These calculated values have been blurred a little, so none is exact

We ran approximate HSE06 on Cl substituting for C directly beside the Sc_Si substitutional defect in 4H-SiC and found that its energy gain upon Cl_C(+3) + Sc_Si(-1) → Cl_C–Sc_Si(+2) is 2.23 eV.
When a complex of a Hf_Zr substitution and a F_i interstitial in monoclinic ZrO2 is calculated with approximate HSE06 (remark: Hf_Zr–F_i can rearrange into a lower defect; the host may rearrange around F_i(0); F_i can rearrange into a lower defect), the fixed-charge binding energy for Hf_Zr(0) + F_i(0) → Hf_Zr–F_i(0) is -0.02 eV.
When a nearest-neighbor pair of substitutional P on the Se sublattice and a N atom occupying a Se site in 2H-WSe2 is calculated with approximate HSE06, the binding energy for N_Se(0) + P_Se(0) → N_Se–P_Se(0) is 0.45 eV.
We ran approximate HSE06 on the In_Sn-Y_Sn pair in litharge-type SnO and found that its E_B (neutral) is 1.52 eV.
When the La_Zr-Si_Hf pair in Hf0.5Zr0.5O2 in hafnia's polar orthorhombic form, with Hf and Zr in alternate (001) planes is calculated with approximate HSE06, the binding energy (positive if they attract) (La_Zr(-1) + Si_Hf(+1) → La_Zr–Si_Hf(0)) is 0.25 eV.
When interstitial H in the first coordination shell of a single N atom replacing O in HfO2 (space group Pca21) is calculated with approximate HSE06, the fixed-charge binding energy (q = 0) is 1.21 eV.
We ran approximate HSE06 on P occupying one Si site adjacent to B substituting for Si in HfSiO4 (space group I41/amd) and found that its pair binding energy (B_Si(0) + P_Si(+1) → B_Si–P_Si(+1)) is 0.15 eV.
We ran approximate HSE06 on a nearest-neighbor pair of a Cr interstitial and Zn at a Si site in c-Si and found that its binding energy (positive if they attract) (Fermi level at mid-gap) is 1.73 eV.
When silicon replacing a germanium atom next to silicon replacing a germanium atom in rutile GeO2 is calculated with approximate HSE06, the fixed-charge binding energy (q = 0) is -0.19 eV.
We ran approximate HSE06 on Ti occupying one Ga site paired with the Si-on-Ga substitution at nearest-neighbour distance in monoclinic Ga2O3 and found that its binding energy of the neutral pair is -0.56 eV.
When the 1NN complex of F occupying one O site with Al substituting for Si in ZrSiO4 (space group I41/amd) is calculated with approximate HSE06, the binding energy of the neutral pair is 6.16 eV.
We ran approximate HSE06 on the Al-on-B substitution paired with the Al-on-B substitution at nearest-neighbour distance in h-BN (space group P63/mmc) (remark: Al_B–Al_B(0) has rearranged away from the named sites) and found that its binding energy, neutral complex from neutral partners is 0.52 eV.
We ran approximate HSE06 on an interstitial H atom and the H interstitial on neighbouring sites in rhombohedral LaAlO3 (space group R-3c) and found that its binding energy with pair and constituents neutral is 3.81 eV.
When a vacant nitrogen site beside magnesium replacing a silicon atom in β-Si3N4 (space group P63/m) is calculated with approximate HSE06, the reaction energy gain for Mg_Si(-2) + v_N(0) → Mg_Si–v_N(-2) is 1.68 eV.
When Ca substituting for Al beside a Be_Al substitution in wurtzite AlN is calculated with approximate HSE06 (remark: the host may rearrange around Be_Al–Ca_Al(+2)), the binding energy (positive if they attract) (Fermi level at the valence band's top) is 1.06 eV.
We ran approximate HSE06 on the Ga_As substitutional defect as a nearest neighbour of a single Se atom replacing As in zinc-blende GaAs (space group F-43m) and found that its charge-conserving binding energy for Ga_As(-1) + Se_As(+1) → Ga_As–Se_As(0) is 0.01 eV.